At the ML-r²SCAN+rVV10 level, Zn₂PdNaCs [Cmcm] shows a density of 4.72 g/cm³.